These calculated values have been blurred a little, so none is exact

alpha-Al2O3, nearest-neighbor H_{i}–C_{O} pair
functional: approximate HSE
remark: the host may rearrange around C_O–H_i(-3)
ε(-3/-1) − E_v: 7.96 eV

4H-SiC [P6_3mc, #186], nearest-neighbor V_{C}–B_{Si} pair
functional: approximate HSE
E_c − ε(-1/0): 0.65 eV